Estimates for ideal, clean interfaces

crystal & functional & remark & work of separation [J m⁻²] \\
\hline
chromium tetraboride (101) with a diplatinum silicide (112) overlayer & ML-r2SCAN+rVV10 & - & 2.94 \\
Sr$_4$P$_2$O (101) with a NaInSe$_2$ (01$\bar{1}$2) overlayer & ML-r2SCAN+rVV10 & - & 0.56 \\
Fm-3m Ag(110) on Pnma LaAsTe(001) & ML-r2SCAN+rVV10 & this method failed a lab check: work of separation & 1.24 \\
KErS$_2$ (0001) with a protactinium nitride (111) overlayer & ML-r2SCAN+rVV10 & this method failed a lab check: work of separation & 0.39 \\
copper gallium diselenide (110) with a nickel (110) overlayer & ML-r2SCAN+rVV10 & this method failed a lab check: work of separation & 2.13 \\
Pm-3m YB6(111) on Pm-3m PaIr3(111) & ML-r2SCAN+rVV10 & - & 4.77 \\
trinickel silicide (100) with a calcium (100) overlayer & ML-r2SCAN+rVV10 & - & 2.64 \\
AlTi$_4$N$_3$ (0001) with a zirconium silicon selenide (001) overlayer & ML-r2SCAN+rVV10 & - & 2.73 \\
Ti(0001) on ReB2(10−10) (rhenium diboride structure) & ML-r2SCAN+rVV10 & this method has passed no lab check, and failed one on pairs that react & 5.96 \\
tantalum disulfide (0001) with a Ba$_3$SnO (111) overlayer & ML-r2SCAN+rVV10 & - & 1.86 \\
silver phosphate (110) with an orthorhombic strontium zirconate (001) overlayer & ML-r2SCAN+rVV10 & - & 1.56 \\
scandium(III) telluride (001) with a Cu$_2$HgSiTe$_4$ (110) overlayer & ML-r2SCAN+rVV10 & - & 0.66 \\
Ba$_2$ZrO$_4$ (001) with a neodymium monoselenide (100) overlayer & ML-r2SCAN+rVV10 & this method failed a lab check: work of separation & 1.26 \\
F-43m ScPtSb(110) on Pm-3m Ca3PN(110) & ML-r2SCAN+rVV10 & - & 1.61 \\
technetium (10$\bar{1}$1) with a vanadium dihydride (111) overlayer & ML-r2SCAN+rVV10 & - & 4.34 \\
titanium monosilicide (210) with a PdCoO$_2$ (0001) overlayer & ML-r2SCAN+rVV10 & - & 4.78 \\